Estimates, from a fitted model

In addition, the ML-estimated thermal conductivity of PBr2.82F0.18 is 1.4 W/(m K).